Surrogate-model predictions

According to ML-estimated r²SCAN+rVV10, the Ti₂C(100) [Fd3̄m]/InP(100) [F4̄3m] interface (remark: this method failed a lab check: work of separation) has an ideal work of separation of 3.08 J/m2.
At the ML-estimated r²SCAN+rVV10 level, P4/mmm CoPt(100) on P63/mcm Hf5Al3N(10-10) shows an ideal work of separation of 4.72 J/m2.